ML-r2SCAN+rVV10 gives NaSrBi in P-62m an energy of formation of -0.91 eV per atom. ML-HSE06+SOC predicts that In0.125Ga0.875P/GaAs0.625Sb0.375 on GaAs0.3125P0.6875(001) (remark: this method failed a lab check) has an electron barrier from the first layer into the second of -0.19 eV. ML-DFT (r2SCAN) predicts that FeIrPt2Rh4 in P2/m has a plasma frequency of 4.80 eV. an ML model of a dielectric-dependent hybrid+SOC predicts that the β-Al1.25Ga0.75O3/β-Ga2O3 interface (substrate: β-Al0.5Ga1.5O3(−201)) (remark: this method failed a lab check) has a hole barrier from the first layer into the second of -0.29 eV.